Predictions of a model fitted to DFT for real and hypothetical materials (not first-principles results).

Task: estimate the ML-r2SCAN and r2SCAN+rVV10 result for InGaSe₃ (indium gallium selenide) in Cmc2₁.
Answer: electronic permittivity 7.53

Task: estimate the ML-r2SCAN meta-GGA result for CuBe₂GaS₄ (copper beryllium gallium sulfide) in I-42m.
Answer: electronic permittivity by r2SCAN 5.96

Q: What does ML-HSE06 hybrid DFT give for MnGa₂Se₄ (manganese gallium selenide) in C2/m?
A: The electronic permittivity is 6.79.

Q: What does ML-r2SCAN and r2SCAN+rVV10 give for KNaIn2Te3S in P21/c?
A: The electronic permittivity is 5.86.